Approximate values from a learned model for real and hypothetical materials (not simulated directly):

compound & symmetry & method & plasma frequency [eV] \\
\hline
HfTiCSb & P63mc & ML-r2SCAN & 4.93 \\
Mg4Co5Tc3Mo & I4mm & ML-r2SCAN & 2.72 \\
YTaV2ZnNi & I4mm & ML-r2SCAN & 2.80 \\
LaPtTi4 & Cmcm & ML-r2SCAN & 2.30 \\
V12NiSi3 & Pmmm & ML-r2SCAN & 2.25 \\
La3Mg2Tl2In2 & Cmmm & ML-r2SCAN & 2.39 \\
LaIn3Al & I4mm & ML-r2SCAN & 4.42 \\
SrIn24As3Rh4 & Pmma & ML-r2SCAN & 2.97 \\